Task: estimate the ML-DFT (r2SCAN) result for SMgRh5P2 (P4/mmm).
Answer: daylight transmittance of a 10 nm film 20.8 %

Q: What does ML-r²SCAN+rVV10 give for Y<sub>2</sub>La<sub>2</sub>BCCl<sub>5</sub> (Immm, no. 71)?
A: The daylight transmittance of a 10 nm film is 60.1 %.

Task: estimate the ML-DFT (r2SCAN) result for Pd<sub>3</sub>Ca<sub>5</sub> (P6<sub>3</sub>/mcm, no. 193).
Answer: daylight transmittance of a 10 nm film 46.1 %

Task: estimate the ML-DFT (r2SCAN) result for TaZrVN<sub>3</sub> (P2<sub>1</sub>/m, no. 11).
Answer: daylight transmittance of a 10 nm film 29.1 %

Task: estimate the ML-DFT (r2SCAN) result for Sr3Ga2Ni (P4/mmm).
Answer: daylight transmittance of a 10 nm film 40.8 %

Task: estimate the ML-DFT (r2SCAN) result for Dy2Rh4In3 (Cmce).
Answer: daylight transmittance of a 10 nm film 25.0 %

Q: What does ML-DFT (r2SCAN) give for Zn<sub>9</sub>La<sub>2</sub>Ca (R-3m, no. 166)?
A: The daylight transmittance of a 10 nm film is 21.6 %.

Task: estimate the ML-DFT (r2SCAN) result for AlPt<sub>5</sub>Hf<sub>4</sub> (P4/mmm, no. 123).
Answer: daylight transmittance of a 10 nm film 38.4 %

Task: estimate the ML-DFT (r2SCAN) result for Mg4ZrRh5 (P4/mmm).
Answer: daylight transmittance of a 10 nm film 30.4 %

Q: What does ML-DFT (r2SCAN) give for Au<sub>6</sub>Pd<sub>4</sub>Mg<sub>5</sub>Dy<sub>5</sub> (P4/mmm, no. 123)?
A: The daylight transmittance of a 10 nm film is 37.7 %.

Q: What does ML-DFT (r2SCAN) give for Mn<sub>4</sub>N<sub>3</sub> (R-3m, no. 166)?
A: The daylight transmittance of a 10 nm film is 32.8 %.

Task: estimate the ML-DFT (r2SCAN) result for Au5GeSb4 (I4/mmm).
Answer: daylight transmittance of a 10 nm film 16.1 %

Task: estimate the ML-DFT (r2SCAN) result for Mg6Zr6Sc2Mo2O5 (Fd-3m).
Answer: daylight transmittance of a 10 nm film 24.6 %

Q: What does ML-DFT (r2SCAN) give for In<sub>5</sub>ZrLi<sub>4</sub> (P4/mmm, no. 123)?
A: The daylight transmittance of a 10 nm film is 19.4 %.

Task: estimate the ML-DFT (r2SCAN) result for RhNdGe<sub>2</sub> (Cmcm, no. 63).
Answer: daylight transmittance of a 10 nm film 34.2 %

Task: estimate the ML-DFT (r2SCAN) result for Y4Pd2ZnAl (R-3m).
Answer: daylight transmittance of a 10 nm film 43.4 %